Estimates from a network trained on simulations for known or invented materials (not calculations).

ML-r2SCAN run on Nb5VGa3Co2Pd [I-4m2] finished: cohesive energy with spin-orbit coupling = 5.17 eV/atom
ML-r2SCAN run on K6Si2O7 [P21/c] finished: hole Frohlich coupling = 15.1
ML-r2SCAN+rVV10 run on C6H12N2O6As2Zn2(0 0 1) surface [P21/c], from the bulk band edges finished: electron affinity = 1.87 eV
ML-r2SCAN+rVV10 and r2SCAN run on BaGaInSe4 [P4/nbm] finished: electron polaron mass = 0.348 m_e
ML-r2SCAN+rVV10 with HSE06 band edges run on ordered In0.5Ga0.5As [P-4m2], Au-for-In substitution, under the most favorable growth conditions for the defect (remark: further charges may be stable) finished: formation energy with Fermi level at valence band top (charge +1) = 1.79 eV
ML-r2SCAN+rVV10, against HSE06's band edges run on LiAlSiS4 [Pc], H in an interstitial position finished: defect's deepest level, from the nearer band edge = 2.06 eV
ML-r2SCAN+rVV10 run on CaPrSc10Ga6Cu2 [R3m] finished: mean sound speed = 3.19 km/s
ML-r2SCAN run on Rb5La4Si4O16F [I-4] finished: ionic permittivity = 8.7
ML-r2SCAN run on AlGaAg2Cl8 [P-42c] finished: hydrostatic bulk modulus = 13 GPa
ML-r2SCAN run on La5Lu5Si8O3 [P-6c2] finished: Poisson ratio = 0.238
ML-r2SCAN run on NaBa3IrO6 [R-3c] finished: Curie Weiss temperature = 29 K
ML-r2SCAN run on HgBe2Se3 [Cc] finished: largest thickness coupling k2 = 0.22 %